crystal	method	interface energy [J/m²]
Mo2B–CdSe (0001) interface	ML-r2SCAN meta-GGA	1.48